Machine-learning estimates, not calculations

* zinc-blende InP, complex of the In vacancy and a F atom at an interstitial site: estimated HSE06 (remark: shallow levels aren't counted) +1/0 thermodynamic level (from VBM) 0.33 eV
* rock-salt TiN, Ru(N) diffusing via V(N): estimated r2SCAN energy barrier for diffusion (excluding formation) 3.9 eV
* Al2O3, Bi_i in the -1 charge state, θ-phase: ML-r2SCAN long-range migration barrier 0.67 eV
* 4H-SiC, nearest-neighbour pair of the Cl_i defect and Sc occupying one Si site: ML-predicted HSE06 binding energy (positive if they attract) (Sc_Si(-1) + Cl_i(-1) → Sc_Si–Cl_i(-2)) 0.29 eV
* ZnSe (F-43m), interstitially diffusing P, q = +1, zinc-blende: ML-predicted HSE06 migration barrier 0.85 eV
* hafnon, HfSiO4, 0 state of Mn atom at an interstitial site: ML-HSE06 migration barrier 0.6 eV
* C, Ga interstitial with charge -1, diamond-cubic: ML-r2SCAN diffusion barrier 3.54 eV
* cubic BAs, Cu at an interstitial site directly beside a single B vacancy: ML-estimated HSE06 (remark: shallow levels aren't counted) ε(-1/-2) referenced to the valence band edge 0.98 eV
* α-quartz SiO2, P occupying one Si site paired with the H_i defect at nearest-neighbour distance: estimated HSE06 (remark: shallow levels aren't counted) ε(+2/0) referenced to the valence band edge 3.31 eV
* bixbyite Y2O3, W_i^0: ML-r2SCAN migration energy 1.93 eV
* fcc Pt, In_Pt–V_Pt complex: estimated r2SCAN diffusion barrier 1.68 eV
* HfZrO4 (Pc), complex of manganese in place of one zirconium atom and a Zr_i interstitial, an ordered alloy: ML-estimated HSE06 (remark: shallow levels aren't counted) transition level above valence band (-3/-4) 5.51 eV